# A fitted model's guesses

- TaZn2 in Fd-3m, Zn and Ta on each other's sites, charge: 0: ML-r²SCAN site-exchange energy for two neighboring atoms 2.46 eV